Estimates for ideal, clean interfaces

According to ML-estimated r2SCAN+rVV10, P6$_{3}$/mmc Na$_{3}$Sb(0001) on top of Pmc2$_{1}$ AlGaN$_{2}$(010) [wurtzite (10-10)] has a work of separation per unit area of 0.92 J/m².